Learned estimates of DFT results for materials that may not exist (not first-principles results).

compound; space group; theory; highest lattice vibrational frequency [1/cm]
Sr₄VH₃O₆F₄; P4₁2₁2; ML-r2SCAN; 3734
NH4BSbO4F; Cc; ML-r²SCAN+rVV10; 3617
yttrium silver thallium oxide YAg₂TlO₄; P3̄m1; ML-r2SCAN; 625
GeTa(PO₄)₃; R3c; ML-r2SCAN; 1309